Sb₂S₃O₁₂ (P2₁/c), N atom occupying an O lattice site (N_O), under the most favorable growth conditions for the defect
functional: ML-r2SCAN with HSE06 band edges
remark: further charges may be stable
charge-state -1 formation energy (EF at the VB maximum): 4.87 eV